Properties predicted by machine learning for possibly hypothetical materials.

[ML-r2SCAN] indium tantalum oxide InTaO4 (Pnc2, #30) (remark: without LO-TO splitting): highest zone-center phonon frequency = 833 cm⁻¹
[ML-HSE06] Be1 K1 O9 P3 (Cmme, #67): estimated band gap = 7.50 eV
[ML-r2SCAN+rVV10] amorphous (SnO2)0.51(WO3)0.44(ZnO)0.05 (remark: a learned potential made the glass): formation energy = -1.96 eV/atom
[ML-r2SCAN] LiCr2Sb3O9 (R3c): shear modulus = 47.8 GPa
[ML-r2SCAN] Zr2CoSc3 (R-3m), (10-17) surface: work function = 3.31 eV
[ML-r2SCAN+rVV10] H1 N4 Nd1 Se17 Sr2 U2 (C2/c, #15), at a temperature of 300 K: isotopically pure lattice thermal conductivity = 0.58 W/(m K)
[ML-r2SCAN] FeNi6Bi (Fm-3m): formation energy = 0.08 eV per atom
[ML-HSE06] zinc vanadium oxide Zn2V2O7 (C2/c, #15), germanium-for-vanadium substitution (remark: further charges may be stable): transition level above valence band (0/-1) = 1.01 eV
[ML-r2SCAN] amorphous SiO2/HfO2 with an oxide layer of 75% Bi and 25% Ga (remark: a learned potential made the glass; this method failed a lab check; the HfO2 is largely crystalline): threshold shift = -0.571 V
[ML-r2SCAN] NiCu6Sn intermetallic (Pmma, #51): bulk modulus = 153 GPa
[ML-r2SCAN+rVV10] SrAg6Sn2 intermetallic (P4/mmm, #123), neutral vacancy on the tin sublattice, Sn-rich limit: formation energy = 1.40 eV
[ML-r2SCAN] Mg6Rh5Au (Cmmm): plasma frequency = 5.52 eV
[ML-r2SCAN+rVV10] Li4CuNaSb2 (I-42d), (301) surface: ionization potential = 3.45 eV
[ML-r2SCAN+rVV10] Cu6Sn5(110)/titanium(0001) stack (remark: this method failed a lab check): work of separation = 3.30 J/m²
[ML-r2SCAN] ZrPd2Zn intermetallic (Fm-3m, #225): estimated band gap = 0.00 eV
[an ML model of a dielectric-dependent hybrid+SOC] BaZr0.5Sn0.5O3/BaHf0.75Ti0.25O3 interface (substrate: KSbO3(001)) (remark: this method failed a lab check): hole barrier from the first layer into the second = -0.23 eV
[ML-r2SCAN] V2CuPd intermetallic (Cmcm, #63): plasma frequency = 2.95 eV
[ML-r2SCAN+rVV10] silver gallium tin selenide AgGaSnSe4 (I-4, #82): shear modulus = 16.4 GPa
[an ML model of a learned potential] amorphous Ge33Ga6Se46Te15: density = 4.64 g/cm³
[ML-r2SCAN] PtSbTe3 (P21/c): formation energy = -0.23 eV per atom
[ML-r2SCAN] amorphous Si55Pd45 oxynitride with 30% N (remark: a learned potential made the glass): estimated gap with tail states = 1.94 eV
[ML-r2SCAN] TaNb2Mo3 intermetallic (P-3m1, #164), (10-14) surface: surface energy = 3.05 J/m²
[ML-r2SCAN] perovskite NdMnO3(011) slab: work function = 3.42 eV
[ML-r2SCAN+rVV10] Rb2 Se2 Si1 Te1 (C2/m, #12): hole mass = 1.52 m_e
[ML-HSE06+SOC] GaAs/Zn0.75Mg0.25S0.5625Se0.4375 on GaAs(001) (remark: this method failed a lab check): hole barrier from the first layer into the second = 1.39 eV
[ML-r2SCAN+rVV10] tricalcium tungstate (010)/scandium aluminate (100) stack (remark: this method failed a lab check): work of separation = 2.66 J/m²
[ML-r2SCAN] ω-Hf, dilute-limit Ti incorporation: heat of solution from its element = 0.21 eV
[ML-RPBE] TbPt2In intermetallic (P63/mmc, #194), (10-12) surface: adsorption energy of H by RPBE = -0.30 eV
[ML-r2SCAN] nickel platinum silicide Ni3PtSi6 (R-3m, #166), Pt–Si exchange defect, charge: 0: energy to exchange two nearby atoms = 1.44 eV
[ML-r2SCAN] Pt, dilute-limit Al incorporation: heat of solution from its element = -2.96 eV
[ML-r2SCAN] Be3 Br1 Li4 O12 P3 (P-1, #2): estimated band gap = 6.65 eV
[an ML model of the study of adsorption in HSE06+D4 (starting from r2SCAN's structures)] potassium strontium cadmium phosphide K2SrCdP2 (Pmc21, #26), (110) surface: adsorption energy of CO by HSE06+D4 = -0.65 eV